Values estimated by a neural network for real and hypothetical materials:

Formula  Space group  System  Functional  Phonon thermal conductivity of the isotopically pure crystal [W/m·K]
Cs3LaF6  C2/m  temperature: 300 K  ML-DFT-r2SCAN  0.65